Properties predicted by machine learning (not first-principles results):

## monoclinic Be2MoS5 (beryllium molybdenum sulfide) in C2
ML-r2SCAN meta-GGA results
hole mass: 1.04 m_e

## monoclinic AgCu2F5 (silver copper fluoride) in P2_1/m
ML-r2SCAN+U results
hole mass: 8.9 m_e

## tetragonal Ba2InNbO6 (barium indium niobium oxide) in P4/mmm
ML-r2SCAN meta-GGA results
hole mass: 1.24 m_e

## Ca6Mg3As2O14 in P63mc
ML-r2SCAN meta-GGA results
hole mass: 4.1 m_e